Al2Ir2CuVTi2 (P-4m2) | ML-r²SCAN | log moment slope with log volume 0.88
W2Co (P6_3/mmc) | ML-r²SCAN | log moment slope with log volume 6.20
Mg4TaSi4Ni2Pd4 (P-4m2) | ML-r²SCAN | log moment slope with log volume 3.47
CrBa2Se3 (Pnma) | ML-r2SCAN+rVV10 | log moment slope with log volume 0.18